compound, functional, remark, electron barrier [eV]
Ni(100)/AlGaAs2(100) [zincblende (110)], ML-r2SCAN+rVV10 with HSE06 band edges, this method failed a lab check, 0.79
TiN(100)/BAs(111)B, ML-r2SCAN+rVV10 with HSE06 band edges, this method failed a lab check, 1.55
TiW(111) [bcc (111)]/Cu2ZnGeSe4(001), ML-r2SCAN+rVV10 with HSE06 band edges, this method failed a lab check, 0.42
NbSe2(0001)/Gd2Ti2O7(110), ML-r2SCAN+rVV10 with HSE06 band edges, this method failed a lab check; 4f levels left out, 2.96
MoN(10-10)/AgYTe2(100), ML-r2SCAN+rVV10 with HSE06 band edges, this method failed a lab check, 0.81
"I4/mcm CuAl2(101) on R-3m RbLuO2(10-14), fit 3", ML-r2SCAN+rVV10 with HSE06 band edges, this method failed a lab check, 1.65
P21/m MoTe2(001) on Im-3 IrP3(110), ML-r2SCAN+rVV10 with HSE06 band edges, this method failed a lab check, 1.05
P63/mmc NbSe2(0001) on P42/mnm TiO2(110), ML-r2SCAN+rVV10 with HSE06 band edges, this method failed a lab check, 1.10
Nb3Ge(111)/monoclinic Ga2O3(100), ML-r2SCAN+rVV10 with HSE06 band edges, this method failed a lab check, 0.12
In(110)/Ag2BaSnS4(010), ML-r2SCAN+rVV10 with HSE06 band edges, this method failed a lab check, 0.67
Cu(110)/Lu2WO6(100), ML-r2SCAN+rVV10 with HSE06 band edges, this method failed a lab check, 0.70
Ta6S(001)/YScO3(110), ML-r2SCAN+rVV10 with HSE06 band edges, this method failed a lab check, 2.20
Co2FeSi(100)/cubic SrZrO3(100), ML-r2SCAN+rVV10 with HSE06 band edges, this method failed a lab check, 1.73
LaPb3(111)/HfSe2(0001), ML-r2SCAN+rVV10 with HSE06 band edges, this method failed a lab check, 0.13
CuTe(001)/Ca3Ti2O7(100), ML-r2SCAN+rVV10 with HSE06 band edges, this method failed a lab check, 2.94
Fm-3m Au(110) on P63mc AlN(10-10), ML-r2SCAN+rVV10 with HSE06 band edges, this method failed a lab check, 3.37
P63/mmc Ti3Al(0001) on R-3m Cs2O(0001), ML-r2SCAN+rVV10 with HSE06 band edges, this method failed a lab check, 1.67
In(101)/CeO2(111), ML-r2SCAN+rVV10 with HSE06 band edges, this method failed a lab check, 0.76
Pd2Si(10-10)/InAs(110), ML-r2SCAN+rVV10 with HSE06 band edges, this method failed a lab check, -0.32
Zn(0001)/rhombohedral LaAlO3(0001), ML-r2SCAN+rVV10 with HSE06 band edges, this method failed a lab check, 0.93
Zr2Si(211)/Sc2Se3(001), ML-r2SCAN+rVV10 with HSE06 band edges, this method failed a lab check, 0.16
"Pd3Sn(100)/Ag2ZnSiS4(010), lattice match 2", ML-r2SCAN+rVV10 with HSE06 band edges, this method failed a lab check, 1.50
hexagonal NbN(10-10)/Al4CO4(110), ML-r2SCAN+rVV10 with HSE06 band edges, this method failed a lab check, 3.13
Mo5Si3(101)/NdCuS2(001), ML-r2SCAN+rVV10 with HSE06 band edges, this method failed a lab check; 4f levels left out, 0.84
Ag(110)/YNbO4(22-1), ML-r2SCAN+rVV10 with HSE06 band edges, this method failed a lab check, 1.09
WN(0001)/cubic ZnS(110), ML-r2SCAN+rVV10 with HSE06 band edges, this method failed a lab check, 0.77
"PtIn2(111)/MgGeN2(010), lattice match 2", ML-r2SCAN+rVV10 with HSE06 band edges, this method failed a lab check, 2.04
ZrSi2(010)/SnTe(100), ML-r2SCAN+rVV10 with HSE06 band edges, this method failed a lab check, 0.26
Al(100)/CoAsS(120), ML-r2SCAN+rVV10 with HSE06 band edges, this method failed a lab check, 0.78
LaSn3(111)/ZnIn2Te4(100), ML-r2SCAN+rVV10 with HSE06 band edges, this method failed a lab check, 0.63
NbIr(101)/Ge3N4(10-10), ML-r2SCAN+rVV10 with HSE06 band edges, this method failed a lab check, 1.48
NiAl(110)/CaTiO3(010), ML-r2SCAN+rVV10 with HSE06 band edges, this method failed a lab check, 0.37